Machine-learning estimates, not calculations

estimated HSE06 gives the Ba_Si-Cr_i pair in 3C-SiC (space group F-43m) (remark: shallow levels aren't counted) a ε(0/-1) referenced to the valence band edge of 2.12 eV.
ML-estimated HSE06 gives a single K atom replacing Hf and Mg on the Hf sublattice side by side in polar orthorhombic HfO2 (remark: shallow levels aren't counted) a transition level above valence band (0/-1) of 1.09 eV.